Machine-learning estimates, not calculations

tetragonal SrTiO3, Fe on Ti's site next to interstitial Be by ML-estimated HSE06 => binding energy (positive if they attract) (between neutral defects) 3.27 eV
bixbyite In2O3, Na on In's site next to interstitial O by ML-estimated HSE06 => pair binding energy at total charge -2 0.53 eV
Hf0.5Zr0.5O2 in hafnia's polar orthorhombic form, with Hf and Zr in alternate (001) planes, P at a Zr site paired with a Zr vacancy by ML-HSE06 => association energy for P_Zr(-3) + v_Zr(-4) → P_Zr–v_Zr(-7) -0.89 eV
MgO [Fm-3m], Hf on Mg's site next to Li on Mg's site by ML-HSE06 => binding energy (positive if they attract) (Fermi level at the valence band's top) 0.61 eV
4H-SiC, F atom at an interstitial site beside Na in place of one Si atom by ML-predicted HSE06 => fixed-charge binding energy for Na_Si(-1) + F_i(+1) → Na_Si–F_i(0) 2.48 eV
wurtzite AlN, one In atom in place of a host Al atom next to a single Mn atom replacing Al by ML-HSE06 => binding energy of the neutral pair 0.07 eV
zinc-blende SiGe [F-43m], complex of tin on the germanium site and a V_Si vacancy, an ordered alloy by ML-predicted HSE06 => binding energy at E_F = the valence band's top 0.72 eV
baddeleyite-type HfO2, C atom at an interstitial site paired with a Li interstitial by surrogate HSE06 => neutral complex dissociation energy 2.52 eV
zinc-blende GaAs [F-43m], V_As defect in the first coordination shell of the Al_Ga substitutional defect by ML-predicted HSE06 => energy lowering upon pairing, Al_Ga(0) + v_As(+1) → Al_Ga–v_As(+1) 0.21 eV
α-Al2O3, Be substituting for Al as a nearest neighbour of Ni on the Al sublattice by ML-HSE06 => binding energy (Fermi level at the valence band's top) -0.28 eV
c-Si, nearest-neighbor pair of a Mg_Si substitution and a Ge_Si substitution by ML-estimated HSE06 => binding energy (positive if they attract) (Ge_Si(0) + Mg_Si(-2) → Ge_Si–Mg_Si(-2)) 0.06 eV
diamond-cubic Ge [Fd-3m], Bi_Ge-Mg_Ge complex by ML-HSE06 => binding energy, neutral complex from neutral partners 1.57 eV
β-Si3N4, carbon atom occupying a silicon site next to a lithium atom at an interstitial site by surrogate HSE06 => binding energy (positive if they attract) (C_Si(-2) + Li_i(-1) → C_Si–Li_i(-3)) 2.92 eV
alpha-quartz SiO2 [P3221], Al on Si's site next to Si on O's site by estimated HSE06 => fixed-charge binding energy (q = +1) 3.47 eV
wurtzite ZnO [P63mc], first-neighbour pair formed by N on the O sublattice and the F_O substitutional defect by ML-estimated HSE06 => binding energy for F_O(+1) + N_O(0) → F_O–N_O(+1) 0.09 eV
diamond (C), single Lu atom replacing C next to S at a site normally held by C by surrogate HSE06 => charge-conserving binding energy for Lu_C(-1) + S_C(0) → Lu_C–S_C(-1) 1.6 eV